About these data: all values are estimated by a machine-learned model of the named method and are neither calculated nor measured. Some random noise has been added.

For a system consisting of W at an interstitial site where Ca5Ge3 meets silicon(110) (remark: an idealized interface), the ML-estimated r²SCAN segregation energy (negative when the best interface site is more stable than a site inside the semiconductor) is -1.1 eV.
For the Rh2Sb/silicon(100) heterointerface hosting the Ag_i defect (remark: an idealized interface), ML-estimated r²SCAN gives the segregation energy as about -2.2 eV.
Within ML-estimated r2SCAN+rVV10, the work of separation (relaxed separated slabs minus the joined interface, per unit area, with the impurity on its preferred side) for nickel(111) on PtCoO2(01-12) with 8.7e14 atoms/cm² of N trapped beneath the film (remark: this method has passed no lab check, and failed one on pairs that react) comes to 1.97 J m-2.
At the ML-estimated r²SCAN level, the segregation energy (energy change on moving the dopant from inside the semiconductor to its most stable interface site) for As at a site normally held by Si where lanthanum meets SiGe(100) (remark: an idealized interface) is about -0.8 eV.
